These calculated values have been blurred a little, so none is exact

Compound	Symmetry	System	Functional	Remark	Result
hexagonal GaN	-	Cd_Ga-F_N pair	approximate HSE06	-	trap level E_t − E_v (1+/1−) 3.09 eV
monoclinic HfZrO₄	Pc	N_O-W_Hf pair, an ordered alloy	approximate HSE06	a level of N_O–W_Hf may be missing	binding energy for neutral defects (positive if bound) 2.7 eV
monoclinic HfO2	P21/c	S on O's site next to Ta on Hf's site	approximate HSE06	a level of S_O–Ta_Hf may be missing	binding energy for neutral defects (positive if bound) 0.14 eV
4H-SiC	P63mc	B on Si's site next to P on C's site	approximate HSE06	B_Si–P_C(0) can rearrange into a lower defect	binding energy for Fermi energy at the conduction band edge (positive if bound) 1.61 eV
m-ZrO₂	-	La_Zr-V_O pair	approximate HSE06	-	binding energy for La_Zr′ + V_O•• ⇌ (La_Zr-V_O)• (positive if bound) 1.23 eV